Estimates, from a fitted model

# ML-estimated melting point [kelvin]; ML-estimated bulk modulus B [gigapascals]; ML-estimated thermal conductivity [W/(m K)]; ML-estimated polycrystalline Young's modulus [GPa]
Tl4Sb2Te2O15 is 1174 90 2.49 101
HfLa2 is 1389 39 8.9 52
CaH4CN2F2O is 616 29 1.22 36.5
cubic Cu12Sb4Te13 [I-43m, no. 217] is 855 37 1.03 34.6
ZnEr2O4 is 2162 140 4.91 162
KSr is 605 6.3 26.3 5.9
KAs3 is 730 14 1.54 21.4
Si2H2S3 is 472 11 4.13 19.7
cubic Pd4CdZr [F-43m, no. 216] is 1561 160 15.5 153
CoK3Cl5 is 779 19 1.21 21.9
F2 is 78.0 4.0 2.33 8.9
YP12 is 1005 39 3.81 73
Rb3MgBr5 is 865 15 0.69 19.5
K2LiSb is 958 17 1.60 22.5
Mg4P6SeN12 is 1759 150 12.3 191
AgInTeSe is 1075 39 0.93 37.4